{"formula": "orthorhombic Ca₂PO₃N", "sg": "Pnma, orthorhombic", "case": "neutral P vacancy, P-rich", "xc": "ML-r2SCAN meta-GGA", "E_form [eV]": 8.8}
{"formula": "ZrBi/GaN(0001̄) contact", "xc": "ML-r²SCAN with HSE06 band edges", "remark": "this method failed a lab check", "n-type Schottky barrier [eV]": 0.2}
{"formula": "ML MoSSe (S side down)/HfSiS", "xc": "ML-r²SCAN+rVV10 with HSE06 band edges", "remark": "this method failed a lab check", "n-type Schottky barrier [eV]": 0.5}
{"formula": "GeTe glass (atomic ratio Ge:Te = 25:75)", "xc": "ML-r²SCAN+D3", "remark": "a learned potential made the glass", "estimated gap without tail states [eV]": 0.9}
{"formula": "orthorhombic La₂Zn₃Al(110)", "sg": "Imm2, orthorhombic", "xc": "an ML model of the study of adsorption in HSE06+D4 (starting from r²SCAN's structures)", "HSE06-D4 adsorption energy of CO [eV]": -1.7}
{"formula": "rhombohedral BaFeO₃", "sg": "R3m, rhombohedral", "case": "O self-interstitial, in the growth that favours it most", "xc": "ML-r²SCAN with HSE06 band edges", "remark": "further charges may be stable", "defect formation enthalpy with the Fermi energy at midgap [eV]": 2.7}
{"formula": "cubic LaPdCu₄", "sg": "F4̄3m, cubic", "xc": "ML-r2SCAN meta-GGA", "estimated VBM–CBM gap [eV]": 0.0}
{"formula": "a-N51Si28H21 (2.175 g/cc)", "xc": "ML-r²SCAN+rVV10", "remark": "a learned potential made the glass", "Young modulus [GPa]": 121}
{"formula": "monoclinic CoHf₂O₅", "sg": "P2₁/m, monoclinic", "xc": "ML-r²SCAN+U", "shear elastic modulus [GPa]": 68}
{"formula": "Mg6Nb2Bi3Pd8", "sg": "Pmm2", "xc": "ML-r2SCAN meta-GGA", "ωp [eV]": 2.9}
{"formula": "triclinic Mg₂Cr₃O₈", "sg": "P1̄, triclinic", "xc": "ML-HSE06 hybrid DFT", "clamped-ion dielectric permittivity ε(∞)": 5.2}
{"formula": "InSb", "sg": "P63mc", "case": "Sn on Sb's site, in the growth that favours it most", "xc": "ML-r²SCAN+rVV10 with HSE06 band edges", "remark": "further charges may be stable", "defect formation enthalpy with the Fermi energy at midgap [eV]": 0.4}